Output of a DFT surrogate for materials that may not exist (not calculations).

Crystal & Space group & System & Theory & Remark & Result \\
\hline
Rb$_2$PO$_3$Br & #62 & - & ML-r2SCAN & - & electron effective mass m* 0.47 m_0 \\
In(101)/CaCO$_3$(10$\bar{1}$4) (calcite structure) & - & - & ML-r2SCAN+rVV10 & this method failed a lab check & work of separation (WoS) 0.37 J m⁻² \\
Sr$_2$AgO$_2$Cl & #166 & - & ML-r2SCANh & - & static dielectric constant 7.2 \\
La3In3Bi2S12 & P31m & - & ML-HSE06 & - & electronic part of the relative permittivity (ε$_{el}$) 7.00 \\
(10$\bar{1}$7)-oriented BaMgS$_2$ surface & #166 & - & ML-r2SCAN+rVV10 & - & VBM depth below vacuum 4.43 eV \\
Zr$_2$Ti$_2$VC$_5$ & #157 & - & ML-r2SCAN & - & plasma frequency ω$_p$ 3.08 eV \\
In0.3125Al0.6875Sb/In0.5625Al0.4375As on InAs(001) & - & - & ML-HSE06 with spin–orbit coupling & this method failed a lab check & E$_c$(In$_{0.5625}$Al$_{0.4375}$As) - E$_c$(In$_{0.3125}$Al$_{0.6875}$Sb) -0.83 eV \\
SiGe (53.125% Ge)/Si heterojunction, (001) orientation, at the in-plane lattice constant of Ge & - & - & ML-HSE06 with spin–orbit coupling & this method failed a lab check & E$_c$(Si) - E$_c$(Si$_{0.46875}$Ge$_{0.53125}$) -0.46 eV \\
(110)-oriented HfO$_2$ surface & #205 & from the bulk band edges & ML-r2SCAN & - & VBM depth below vacuum 6.17 eV \\
Cs$_3$Sr$_2$UO$_6$ & #12 & - & ML-r2SCAN+U & - & formation enthalpy -2.73 eV/atom \\
TaNi$_2$/GaP(110) metal-semiconductor junction & - & - & ML-r2SCAN & - & interface energy 0.87 J m⁻² \\
Cs$_5$Sr$_4$Ta$_4$O$_{16}$ & #65 & - & ML-r2SCAN+rVV10 & - & formation enthalpy -2.90 eV/atom \\
Ta$_4$Nb$_3$Mn & #123 & - & ML-r2SCAN & - & bulk modulus K 193 GPa \\
RbInW$_2$O$_8$ & #12 & - & ML-DD-r2SCANH with spin-orbit coupling & - & predicted band gap E$_g$ 7.06 eV \\
BaTi2O4 & Pmmn & - & ML-r2SCAN+U & - & formation enthalpy -3.16 eV/atom \\
Sr$_{11}$Si$_4$S$_6$ & #125 & - & ML-r2SCAN & - & predicted band gap E$_g$ 0.05 eV \\
In$_{0.5}$Ga$_{0.5}$As$_{0.9375}$P$_{0.0625}$/InGaAs (75% In) heterojunction, (110) orientation, at the in-plane lattice constant of InP & - & - & ML-HSE06 with spin–orbit coupling & this method failed a lab check & E$_c$(In$_{0.75}$Ga$_{0.25}$As) - E$_c$(In$_{0.5}$Ga$_{0.5}$As$_{0.9375}$P$_{0.0625}$) -0.09 eV \\
body-centered cubic Mo & - & Sn at infinite dilution & ML-r2SCAN & - & enthalpy of dissolution of the solute from its elemental form 0.58 eV \\
amorphous Ti79Te16Ge5 oxide & - & - & ML-r2SCAN+rVV10 & a learned potential made the glass & Young's modulus (Y) 96 GPa \\
Gd$_2$Hf$_2$O$_7$ & #12 & - & ML-HSE06 & - & formation enthalpy -3.56 eV/atom \\
amorphous Ge28Ga18Te54 & - & - & ML-r2SCAN+rVV10 & a learned potential made the glass & formation energy -0.09 eV/atom \\
W2VIr3 & Imma & - & ML-r2SCAN & - & predicted band gap E$_g$ 0.00 eV \\
Ir(111)/KCl(001) (rock salt structure) & - & - & ML-r2SCAN+rVV10 with HSE06 band edges & - & n-SBH 3.60 eV \\
(110)-oriented Ho$_2$Te$_3$ surface & #11 & - & ML-r2SCAN & - & surface energy 0.41 J m⁻² \\